# A fitted model's guesses for real and hypothetical materials

I4/m Zr5Te4(110) on Fm-3m NaBr(100) by ML-r2SCAN+rVV10 with HSE06 band edges (remark: this method failed a lab check) => n-SBH 1.40 eV
Pm-3m LaB6(111) on P63mc CdSe(0001)A by ML-r2SCAN+rVV10 with HSE06 band edges (remark: this method failed a lab check) => n-SBH -0.04 eV
orthorhombic Cu3Sn (100)/rhombohedral YOF (0001) by ML-r2SCAN+rVV10 with HSE06 band edges (remark: this method failed a lab check) => n-SBH 3.33 eV
Pnnm CuSe2(001) on F-43m CdSe(110) by ML-r2SCAN+rVV10 with HSE06 band edges (remark: this method failed a lab check) => n-SBH 0.36 eV
fcc Pd (100)/tetragonal Cu2ZnGeSe4 (001) by ML-r2SCAN+rVV10 with HSE06 band edges (remark: this method failed a lab check) => n-SBH 0.24 eV
bcc Na (111)/orthorhombic YCuS2 (100) by ML-r2SCAN+rVV10 with HSE06 band edges (remark: this method failed a lab check) => n-SBH 0.28 eV
orthorhombic W2C (111)/cation-ordered rock-salt Li3NbO4 (110) by ML-r2SCAN+rVV10 with HSE06 band edges (remark: this method failed a lab check) => n-SBH 1.03 eV
tetragonal Ba2Nb5O9 (001)/hexagonal ZnO (10-10) by ML-r2SCAN+rVV10 with HSE06 band edges (remark: this method failed a lab check) => n-SBH -0.20 eV
cubic FeNi3 (100)/tetragonal La2Pd2O5 (111) by ML-r2SCAN+rVV10 with HSE06 band edges (remark: this method failed a lab check) => n-SBH 0.93 eV
hexagonal TaB2 (0001)/paraelectric BaAl2O4 (0001) by ML-r2SCAN+rVV10 with HSE06 band edges (remark: this method failed a lab check) => n-SBH 1.45 eV
hexagonal Dy (10-10)/cubic SrO (100), fit 2 by ML-r2SCAN+rVV10 with HSE06 band edges (remark: this method failed a lab check; 4f levels left out) => n-SBH 0.36 eV
Pnma Nb2C(100) on P3121 GaAsO4(0001) by ML-r2SCAN+rVV10 with HSE06 band edges (remark: this method failed a lab check) => n-SBH 0.59 eV
hexagonal MnAs (10-10)/Ruddlesden-Popper Ba2ZrS4 (001) by ML-r2SCAN+rVV10 with HSE06 band edges (remark: this method failed a lab check) => n-SBH -0.36 eV
orthorhombic SrSn (001)/hexagonal AlN (11-20) by ML-r2SCAN+rVV10 with HSE06 band edges (remark: this method failed a lab check) => n-SBH 2.46 eV
hexagonal NbN (10-12)/wurtz-stannite Cu2MgSiS4 (110) by ML-r2SCAN+rVV10 with HSE06 band edges (remark: this method failed a lab check) => n-SBH 1.53 eV
P63/mmc RhTe(10-11) on Fm-3m CdO(100) by ML-r2SCAN+rVV10 with HSE06 band edges (remark: this method failed a lab check) => n-SBH -0.71 eV